hafnium lanthanum aluminum oxynitride glass (Hf0.45La0.39Al0.16O1.574N0.1); ML-r²SCAN (remark: a learned potential made the glass); static dielectric constant 20.5
Te0.83Bi0.17O1.92 glass; ML-r²SCAN (remark: a learned potential made the glass); static dielectric constant 24.1
amorphous In53Al17B16Pt14 oxide; ML-r²SCAN (remark: a learned potential made the glass); static dielectric constant 13.0
amorphous Hf63Ni20Ge17 oxide; ML-r²SCAN (remark: a learned potential made the glass); static dielectric constant 16.1
Zn0.42Al0.32In0.26O1.29 glass; ML-r²SCAN (remark: a learned potential made the glass); static dielectric constant 12.1
Lu0.89Mg0.11O1.45 glass; ML-r²SCAN (remark: a learned potential made the glass); static dielectric constant 15.0
amorphous 44.9Al₂O₃·47.8SiO₂·7.2TiO₂; ML-r²SCAN (remark: a learned potential made the glass); static dielectric constant 7.06
Zr0.86K0.14O1.79 glass; ML-r²SCAN (remark: a learned potential made the glass); static dielectric constant 21.1